Machine-learning estimates, not calculations

Task: estimate the ML-estimated HSE result for a defect pair of a substitutional Sr impurity at the Ge site and a Cr interstitial defect in argutite (GeO2).
Answer: pairing energy for Sr_Ge²⁻ + Cr_i⁺ -> (Sr_Ge-Cr_i)⁻ (> 0 is attractive) 1.29 eV